an ML model of a dielectric-dependent hybrid + SOC gives the SrTiO3–Pb0.5Ba0.5TiO3 heterointerface on Ba0.5Pb0.5TiO3(001) (remark: this method failed a lab check) a hole barrier from the first layer into the second of -0.62 eV.
an ML model of a dielectric-dependent hybrid + SOC predicts that the Ba0.5Ca0.5Hf0.25Sn0.75O3–KTaO3 heterointerface on BiScO3(001) (remark: this method failed a lab check) has a hole barrier from the first layer into the second of -0.51 eV.